Bi bilayer / ML-r²SCAN+rVV10 (remark: this method failed a lab check) / separation work: 0.374 J/m^2
bilayer TaTe4I / ML-r²SCAN+rVV10 (remark: this method failed a lab check) / separation work: 0.289 J/m^2
bilayer Cr2SbTe2 / ML-r²SCAN+rVV10 (remark: this method failed a lab check) / separation work: 0.397 J/m^2
bilayer CaS3 / ML-r²SCAN+rVV10 (remark: this method failed a lab check) / separation work: 0.324 J/m^2